Surrogate-model predictions for materials that may not exist (not calculations):

* crystalline W3NbC4/a-ZrO2: ML-r2SCAN meta-GGA (remark: a learned potential made the glass; this method failed a lab check) effective workfunction Φ_eff 4.10 eV
* AgZr/a-ZrO2: ML-r2SCAN meta-GGA (remark: a learned potential made the glass; this method failed a lab check) effective workfunction Φ_eff 3.72 eV
* Pd3Ni/a-Al2O3: ML-r2SCAN meta-GGA (remark: a learned potential made the glass; this method failed a lab check) effective workfunction Φ_eff 4.95 eV
* Sr3V/a-Al2O3: ML-r2SCAN meta-GGA (remark: a learned potential made the glass; this method failed a lab check) effective workfunction Φ_eff 3.29 eV
* largely disordered NbTa/a-SiO2: ML-r2SCAN meta-GGA (remark: a learned potential made the glass; this method failed a lab check) effective workfunction Φ_eff 3.90 eV
* Ir3Ni/a-HfSiO4: ML-r2SCAN meta-GGA (remark: a learned potential made the glass; this method failed a lab check) effective workfunction Φ_eff 5.01 eV
* largely disordered Be/a-ZrO2, with 4.5 interfacial O atoms per nm²: ML-r2SCAN meta-GGA (remark: a learned potential made the glass; this method failed a lab check) effective workfunction Φ_eff 3.63 eV
* Ta3Pb/a-HfO2: ML-r2SCAN meta-GGA (remark: a learned potential made the glass; this method failed a lab check) effective workfunction Φ_eff 4.04 eV
* largely disordered WLu/a-Al2O3, with 7 interfacial O atoms per nm²: ML-r2SCAN meta-GGA (remark: a learned potential made the glass; this method failed a lab check) effective workfunction Φ_eff 3.25 eV
* CrZr/a-HfO2: ML-r2SCAN meta-GGA (remark: a learned potential made the glass; this method failed a lab check) effective workfunction Φ_eff 3.52 eV
* crystalline MoTi/a-Al2O3: ML-r2SCAN meta-GGA (remark: a learned potential made the glass; this method failed a lab check) effective workfunction Φ_eff 4.01 eV
* crystalline Ta3Mo/a-ZrO2: ML-r2SCAN meta-GGA (remark: a learned potential made the glass; this method failed a lab check) effective workfunction Φ_eff 3.72 eV
* crystalline Pt3Ni/a-ZrO2: ML-r2SCAN meta-GGA (remark: a learned potential made the glass; this method failed a lab check) effective workfunction Φ_eff 5.10 eV
* Ru3Pd/a-HfO2: ML-r2SCAN meta-GGA (remark: a learned potential made the glass; this method failed a lab check) effective workfunction Φ_eff 4.47 eV
* CoTa/a-HfSiO4: ML-r2SCAN meta-GGA (remark: a learned potential made the glass; this method failed a lab check) effective workfunction Φ_eff 4.19 eV
* Si3Pb/a-HfO2: ML-r2SCAN meta-GGA (remark: a learned potential made the glass; this method failed a lab check) effective workfunction Φ_eff 3.91 eV
* largely disordered HfNi/a-HfO2, with 4.5 interfacial O atoms per nm²: ML-r2SCAN meta-GGA (remark: a learned potential made the glass; this method failed a lab check) effective workfunction Φ_eff 3.67 eV
* Ca on amorphous Al2O3: ML-r2SCAN meta-GGA (remark: a learned potential made the glass; this method failed a lab check) effective workfunction Φ_eff 3.26 eV
* crystalline HfSnC2/a-ZrO2, with 7 interfacial O atoms per nm²: ML-r2SCAN meta-GGA (remark: a learned potential made the glass; this method failed a lab check) effective workfunction Φ_eff 3.88 eV
* crystalline RhTaN2/a-HfSiO4, with 4.5 interfacial O atoms per nm²: ML-r2SCAN meta-GGA (remark: a learned potential made the glass; this method failed a lab check) effective workfunction Φ_eff 5.34 eV
* Ir3Ba/a-Al2O3, with 2 interfacial O atoms per nm²: ML-r2SCAN meta-GGA (remark: a learned potential made the glass; this method failed a lab check) effective workfunction Φ_eff 3.59 eV
* crystalline MoTiN2/a-SiO2: ML-r2SCAN meta-GGA (remark: a learned potential made the glass; this method failed a lab check) effective workfunction Φ_eff 3.60 eV
* CoPt/a-HfO2: ML-r2SCAN meta-GGA (remark: a learned potential made the glass; this method failed a lab check) effective workfunction Φ_eff 4.81 eV
* IrTa on amorphous HfSiO4: ML-r2SCAN meta-GGA (remark: a learned potential made the glass; this method failed a lab check) effective workfunction Φ_eff 4.34 eV
* crystalline Ta3HfC4/a-ZrO2, with 7 interfacial O atoms per nm²: ML-r2SCAN meta-GGA (remark: a learned potential made the glass; this method failed a lab check) effective workfunction Φ_eff 3.72 eV
* crystalline NbTaC2/a-HfO2: ML-r2SCAN meta-GGA (remark: a learned potential made the glass; this method failed a lab check) effective workfunction Φ_eff 4.00 eV
* Ir3Si/a-SiO2: ML-r2SCAN meta-GGA (remark: a learned potential made the glass; this method failed a lab check) effective workfunction Φ_eff 4.83 eV
* crystalline TiZrN2 on amorphous Al2O3: ML-r2SCAN meta-GGA (remark: a learned potential made the glass; this method failed a lab check) effective workfunction Φ_eff 3.21 eV
* CuAl/a-HfO2: ML-r2SCAN meta-GGA (remark: a learned potential made the glass; this method failed a lab check) effective workfunction Φ_eff 3.57 eV
* crystalline PtRe/a-HfO2: ML-r2SCAN meta-GGA (remark: a learned potential made the glass; this method failed a lab check) effective workfunction Φ_eff 4.80 eV
* crystalline Zr3Pb on amorphous HfO2: ML-r2SCAN meta-GGA (remark: a learned potential made the glass; this method failed a lab check) effective workfunction Φ_eff 3.55 eV
* crystalline PbPtC2/a-HfO2, with 7 interfacial O atoms per nm²: ML-r2SCAN meta-GGA (remark: a learned potential made the glass; this method failed a lab check) effective workfunction Φ_eff 4.72 eV